ML estimates for known or invented materials (not simulated directly):

compound, method, remark, electron barrier [eV]
NbRh₃/Ge(110), ML-r2SCAN with HSE06 band edges, this method failed a lab check, 0.58
TiPt₃/ZnO(0001̄), ML-r2SCAN with HSE06 band edges, this method failed a lab check, 0.60